Surrogate-model predictions

Calculations on LuIr2 (111)/Ti2O3 (11-20) with ML-predicted r2SCAN+rVV10 yield a work of separation of 2.72 J/m².
Calculations on Pm-3m YZn(111) on P63/mmc Na3As(0001) with ML-predicted r2SCAN+rVV10 (remark: this method failed a lab check: work of separation) yield a work of separation of 1.54 J/m².